A machine-learned model estimated all of the following values to approximate the stated functional; they are not calculations or measurements. Some random noise has been added.

The value we adopt for the ML-predicted DFT-r2SCAN bulk-to-interface transfer energy (dopant energy at the best interface site minus that in the semiconductor) of Bi on a host lattice site sitting between the Al film and the Ge(001) surface (remark: an idealized interface) is -1.7 eV.
Evaluating the segregation energy (best interface site versus semiconductor bulk, negative values favour pile-up) for the TaB2/Si(001) heterointerface hosting the C_Si substitutional defect (remark: an idealized interface) with ML-predicted DFT-r2SCAN gives about -0.2 eV.
As for a single Sb atom replacing Si at the boundary between SiGe(001) and a film of a-Ti0.8Si0.2O2 (remark: an idealized interface; a learned potential made the glass), the dopant segregation energy (best interface site relative to the semiconductor interior, negative if the interface is preferred) with ML-predicted DFT-r2SCAN comes out at -0.1 eV.
The ML-predicted DFT-r2SCAN value of the dopant segregation energy (best interface site relative to the semiconductor interior, negative if the interface is preferred) for substitutional N on the Ge site located at the Ge(111)/Ag boundary (remark: an idealized interface) is -0.6 eV.
The ML-predicted DFT-r2SCAN functional places the interfacial segregation energy for the Pt3Pb/Si(001) heterointerface hosting a single O interstitial (remark: an idealized interface) at -0.6 eV.
The dopant segregation energy (best interface site relative to the semiconductor interior, negative if the interface is preferred) that ML-predicted DFT-r2SCAN assigns to one Sc atom in an interstitial position at the Si(001) face beneath a layer of Ga (α-gallium) (remark: an idealized interface) is -2.5 eV.
If you need the interface segregation energy (lowest-energy interface site minus semiconductor bulk site) for the Bi_Si substitutional defect at an interface site in the V3Si/Si(110) stack (remark: an idealized interface), ML-predicted DFT-r2SCAN gives -1.4 eV.
[ML-predicted DFT-r2SCAN] The interfacial segregation energy (energy at the preferred interface site, taking the semiconductor interior as zero) for an extra Mo atom between lattice sites at the Ge(111) face beneath a layer of Sn (remark: an idealized interface) is about -1.3 eV.
In the ML-predicted DFT-r2SCAN description of the Na (bcc)/Ge(111) heterointerface hosting a single S atom replacing Ge (remark: an idealized interface), the interface segregation energy (lowest-energy interface site minus semiconductor bulk site) is about -3.72 eV.
For reference, the ML-predicted DFT-r2SCAN bulk-to-interface segregation energy for Ti at an interstitial site at the Ge(110) face beneath a layer of TaPd2 (relaxed from COD 1523675) (remark: an idealized interface) is about -3.1 eV.
For the segregation energy (negative when the best interface site is more stable than a site inside the semiconductor) of a substitutional Te atom in the interfacial region of Zr6FeAl2/Si(001) (remark: an idealized interface), ML-predicted DFT-r2SCAN yields -2.4 eV.
We report the ML-predicted DFT-r2SCAN segregation energy per dopant atom for one vanadium atom in an interstitial position where a-Al2O3 meets Si3Ge(001) (remark: an idealized interface; a learned potential made the glass) as about -1.5 eV.
Here the interfacial segregation energy for the Co_i defect at the interface that Si(001) forms with ScGe (CrB type) (remark: an idealized interface) is given by ML-predicted DFT-r2SCAN as about -1.4 eV.
